Calculated results with some random noise added

- monoclinic HfO2 (#14), Hf vacancy defect complexed with an O vacancy defect: approximate hybrid DFT (HSE06) (remark: v_Hf–v_O(-4) may not be converged; v_Hf(-4) may not be converged) complex binding energy for E_F at the CBM (positive if bound) -0.36 eV
- 3C-SiC, vacancy-assisted diffusion of substitutional B on C sites, charge state +1: approximate DFT (r2SCAN) 3D migration barrier 5.7 eV
- α-Al2O3, Mg dopant on an Al site complexed with a N dopant on an O site: approximate hybrid DFT (HSE06) (remark: Mg_Al–N_O(-2) is lower with its parts further apart) (−/2−) CTL below the CBM 4.5 eV